Estimated by a model fitted to DFT

tetragonal MoO2(101)/orthorhombic Nb3B4(001) interface by surrogate r²SCAN+rVV10 -> work of separation 3.54 J/m²
orthorhombic IrGe(001)/orthorhombic Rh2O3(010) interface by surrogate r²SCAN+rVV10 (remark: this method failed a lab check: work of separation) -> work of separation 2.54 J/m²
cubic Co2FeAl(110)/rhombohedral CuGaO2(01-12) interface by surrogate r²SCAN+rVV10 (remark: this method failed a lab check: work of separation) -> work of separation 1.68 J/m²
tetragonal MnPt(110)/hexagonal Ti(10-11) interface by surrogate r²SCAN+rVV10 -> work of separation 4.79 J/m²
cubic V3Si(100)/cubic Cs2ZrCl6(100) interface by surrogate r²SCAN+rVV10 (remark: this method failed a lab check: work of separation) -> work of separation 0.43 J/m²
Sn(100)/AlF3(10−10) interface by surrogate r²SCAN+rVV10 (remark: this method failed a lab check: a work of adhesion's change between two substrates) -> work of separation 0.22 J/m²
hexagonal Os(0001)/orthorhombic Ta5B6(010) interface by surrogate r²SCAN+rVV10 -> work of separation 6.57 J/m²
trigonal ZrTe2(0001)/orthorhombic Cu3Sn(100) interface by surrogate r²SCAN+rVV10 -> work of separation 0.57 J/m²
cubic KZnF3(100)/cubic Ca3PN(100) interface by surrogate r²SCAN+rVV10 -> work of separation 1.96 J/m²
orthorhombic Cr3C(001)/rhombohedral RbLuS2(0001) interface by surrogate r²SCAN+rVV10 (remark: this method failed a lab check: work of separation) -> work of separation 0.46 J/m²
cubic HfN(100)/orthorhombic PdSi(111) interface by surrogate r²SCAN+rVV10 -> work of separation 2.32 J/m²
Fe(110)/CaWO4(001) interface by surrogate r²SCAN+rVV10 (remark: this method failed a lab check: a work of adhesion's change between two substrates) -> work of separation 1.39 J/m²
trigonal SnSe2(0001)/cubic LiF(100) interface by surrogate r²SCAN+rVV10 -> work of separation 0.23 J/m²
Y(0001) on HfO2(110) (polar orthorhombic hafnia structure) by surrogate r²SCAN+rVV10 (remark: this method failed a lab check: a work of adhesion's change between two substrates) -> work of separation 2.28 J/m²
hexagonal Ti5Si3(10-10)/orthorhombic BaTiO3(100) interface by surrogate r²SCAN+rVV10 (remark: this method failed a lab check: work of separation) -> work of separation 3.41 J/m²
cubic PrMg2(111)/rhombohedral Pt3Te4(0001) interface by surrogate r²SCAN+rVV10 -> work of separation 1.93 J/m²
Fm-3m Ir(110) on Fm-3m K2O(110) by surrogate r²SCAN+rVV10 (remark: this method failed a lab check: work of separation) -> work of separation 1.59 J/m²
tetragonal MoO2(100)/tetragonal ZrH2(101) interface by surrogate r²SCAN+rVV10 -> work of separation 2.18 J/m²
P63/mmc Dy(10-11) on Cmcm Nb2B3(010) by surrogate r²SCAN+rVV10 -> work of separation 3.25 J/m²
cubic Nb3Te(111)/hexagonal NbAu2(10-10) interface by surrogate r²SCAN+rVV10 -> work of separation 4.6 J/m²
cubic TiC(100)/hexagonal Zr2N2S(0001) interface by surrogate r²SCAN+rVV10 (remark: this method failed a lab check: work of separation) -> work of separation 2.01 J/m²
CoAl(110)/NbB(010) interface by surrogate r²SCAN+rVV10 (remark: this method has passed no lab check, and failed one on pairs that react) -> work of separation 4.23 J/m²
cubic CoGa(111)/cubic ZrW2(111) interface by surrogate r²SCAN+rVV10 -> work of separation 5.24 J/m²
cubic Rh(111)/orthorhombic HfTe5(010) interface by surrogate r²SCAN+rVV10 -> work of separation 1.37 J/m²
trigonal CaI2(0001)/orthorhombic BiNbO4(010) interface by surrogate r²SCAN+rVV10 -> work of separation 0.2 J/m²
Fd-3m SrPd2(100) on R-3m CaGa2As2(10-14) by surrogate r²SCAN+rVV10 (remark: this method failed a lab check: work of separation) -> work of separation 1.56 J/m²
trigonal Sc2C(01-11)/monoclinic GdNbO4(110) interface by surrogate r²SCAN+rVV10 (remark: this method failed a lab check: work of separation) -> work of separation 1.85 J/m²
cubic NdZn(110)/rhombohedral PtTe(0001) interface by surrogate r²SCAN+rVV10 -> work of separation 1.66 J/m²
tetragonal WSi2(110)/cubic TbMg(110) interface by surrogate r²SCAN+rVV10 -> work of separation 2.95 J/m²
cubic ScSb(100)/triclinic Nb2Se9(010) interface by surrogate r²SCAN+rVV10 (remark: this method failed a lab check: work of separation) -> work of separation 0.67 J/m²
cubic Ag(100)/cubic Ir3Ge7(100) interface by surrogate r²SCAN+rVV10 -> work of separation 1.91 J/m²
cubic Rb2Te(111)/trigonal Ba5Ta4O15(0001) interface by surrogate r²SCAN+rVV10 -> work of separation 0.8 J/m²